{"formula": "CaZn4Ta", "sg": "F-43m", "xc": "ML-r²SCAN", "R(650 nm) [%]": 59.2}
{"formula": "Ni2ZnAs", "sg": "Cmcm", "xc": "ML-r²SCAN", "R(650 nm) [%]": 55.4}
{"formula": "LaZrPt", "sg": "P4/nmm", "xc": "ML-r²SCAN", "R(650 nm) [%]": 53.1}
{"formula": "InAsP2", "sg": "Ima2", "xc": "ML-r²SCAN", "R(650 nm) [%]": 45.6}
{"formula": "Ca2MgPd4Ge3", "sg": "P-4m2", "xc": "ML-r²SCAN", "R(650 nm) [%]": 68.5}
{"formula": "Fe8IrPt7", "sg": "Fmm2", "xc": "ML-r²SCAN", "R(650 nm) [%]": 59.9}
{"formula": "WFeIr", "sg": "P-3m1", "xc": "ML-r²SCAN", "R(650 nm) [%]": 61.1}
{"formula": "Pd5In2N", "sg": "I4/mmm", "xc": "ML-r²SCAN", "R(650 nm) [%]": 55.1}
{"formula": "CaNi2Ti3", "sg": "P6/mmm", "xc": "ML-r²SCAN", "R(650 nm) [%]": 51.1}
{"formula": "Nb10In6N", "sg": "P-31m", "xc": "ML-r²SCAN", "R(650 nm) [%]": 56.1}
{"formula": "Y3Si3Ni9Rh2", "sg": "P21/c", "xc": "ML-r²SCAN", "R(650 nm) [%]": 60.1}
{"formula": "Ta5Mo11", "sg": "P4/mmm", "xc": "ML-r²SCAN", "R(650 nm) [%]": 59.7}
{"formula": "Rh4Cu3Al", "sg": "I4/mmm", "xc": "ML-r²SCAN", "R(650 nm) [%]": 61.2}
{"formula": "HfTi2Al3", "sg": "P-3m1", "xc": "ML-r²SCAN", "R(650 nm) [%]": 51.9}
{"formula": "PrMg2As12Os2", "sg": "C2/m", "xc": "ML-r²SCAN", "R(650 nm) [%]": 45.1}
{"formula": "Ti2Ta2Rh", "sg": "I4/mmm", "xc": "ML-r²SCAN", "R(650 nm) [%]": 62.6}
{"formula": "Si2Pt5Cu", "sg": "I4/mmm", "xc": "ML-r²SCAN", "R(650 nm) [%]": 55.4}
{"formula": "SrYbC2Cl", "sg": "P-1", "xc": "ML-r²SCAN", "R(650 nm) [%]": 32.1}
{"formula": "Y8HfP2PdSe2S2", "sg": "P2/m", "xc": "ML-r²SCAN", "R(650 nm) [%]": 37.3}
{"formula": "Ba2Rh5PtB2", "sg": "P4/mbm", "xc": "ML-r²SCAN", "R(650 nm) [%]": 53.4}
{"formula": "YCa5Ge2", "sg": "Immm", "xc": "ML-r²SCAN", "R(650 nm) [%]": 43.8}
{"formula": "RuCuIn2", "sg": "Amm2", "xc": "ML-r²SCAN", "R(650 nm) [%]": 51.6}
{"formula": "NbMoGe2", "sg": "P4/mmm", "xc": "ML-r²SCAN", "R(650 nm) [%]": 57.5}
{"formula": "Y8Hf3VTeC4S3", "sg": "P3m1", "xc": "ML-r²SCAN", "R(650 nm) [%]": 38.7}
{"formula": "Y2WNb3", "sg": "P63/mmc", "xc": "ML-r²SCAN", "R(650 nm) [%]": 59.8}
{"formula": "SrTa3ZnNi12Au6", "sg": "P-3m1", "xc": "ML-r²SCAN", "R(650 nm) [%]": 59.9}
{"formula": "Pt5Ag2Ge", "sg": "Pbam", "xc": "ML-r²SCAN", "R(650 nm) [%]": 65.7}
{"formula": "Ag3Au4Sn", "sg": "I4/mmm", "xc": "ML-r²SCAN", "R(650 nm) [%]": 77.4}
{"formula": "Co6PdRu5", "sg": "Immm", "xc": "ML-r²SCAN", "R(650 nm) [%]": 69.8}
{"formula": "Y2ZrInO", "sg": "P4/mmm", "xc": "ML-r²SCAN", "R(650 nm) [%]": 55.3}
{"formula": "Sr2Pt3GaAl4", "sg": "P-4m2", "xc": "ML-r²SCAN", "R(650 nm) [%]": 67.3}
{"formula": "Ba4RuAgZn2", "sg": "P-6m2", "xc": "ML-r2SCAN+rVV10", "R(650 nm) [%]": 55.1}